Estimates, from a fitted model

# ML-estimated Young modulus [GPa]; ML-estimated average atomic volume [Å^3]; ML-estimated compression modulus [gigapascals]; ML-estimated melting point [kelvin]
HfZrTaMnNbC5 (space group Fm-3m, cubic), 407 11.40 260 2962
Li0.8Ho0.2, 13.7 24.3 17 548
La0.21Ho2.79NbO7 (space group C2221, orthorhombic), 193 13.32 140 2331
Tm0.8Lu0.2, 70 30.0 45 1679
Ga4C3, 219 12.69 140 1389
GdPd0.2Rh1.8, 152 17.52 150 1726
Cu2Ga0.02Ge0.98O3, 72 12.35 80 1164
Mg2TeH5N9, 31.7 12.34 21 598